Estimated by a model fitted to DFT

| Compound | System | Method | Remark | +1/0 thermodynamic level (from VBM) [eV] |
|---|---|---|---|---|
| monoclinic ZrO2 | Al on Zr's site next to In on Zr's site | surrogate HSE06 | shallow levels aren't counted | 0.47 |